Estimated by a model fitted to DFT

Al_Sn-Cr_i in tetragonal tin monoxide was studied in surrogate HSE06, where its pair binding energy (energy cost of separating the pair) for Al_Sn[−] + Cr_i[2+] -> (Al_Sn–Cr_i)[+] equals 1.13 eV. As_N-Lu_Al in AlN (aluminum nitride) was studied in ML-HSE06, where its pair binding energy (energy cost of separating the pair) for As_N[3+] + Lu_Al[0] -> (As_N–Lu_Al)[3+] equals 0.75 eV.